Task: estimate the ML-r2SCAN meta-GGA result for CaY11Ag6As2 (I4/mmm).
Answer: universal anisotropy index (5G_V/G_R + K_V/K_R − 6) 0.270

Q: What does ML-r2SCAN+rVV10 give for a film of CaF2-type nickel disilicide (111) on cubic lanthanum hafnate (110)?
A: The minimum atom–atom distance between film and substrate is 1.71 angstrom.

Q: What does ML-r2SCAN+rVV10 give for Ba3Y4Ga4N10 (Pmc21)?
A: The total magnetic moment per atom is 0.000 Bohr magnetons per atom.

Q: What does ML-r2SCAN meta-GGA give for AlZn₅Sc₂ (Cmcm)?
A: The ε_2^inter(0.75 eV) is 61.